Machine-learning estimates, not calculations

## P63/mmc Ru(0001) on P-3m1 Ho2O2Se(0001)
estimated r2SCAN+rVV10 results
remark: this method failed a lab check: work of separation
work of separation: 1.6 J/m²

## Pm-3m FeCo(110) on P63/mmc Pr(0001)
estimated r2SCAN+rVV10 results
work of separation: 3.3 J/m²

## HfSe₃(001) covered by Mo(110)
estimated r2SCAN+rVV10 results
remark: this method failed a lab check: work of separation
work of separation: 2.1 J/m²

## Sr₄As₂O(001) covered by Ni₂B(110)
estimated r2SCAN+rVV10 results
remark: this method failed a lab check: work of separation
work of separation: 1.6 J/m²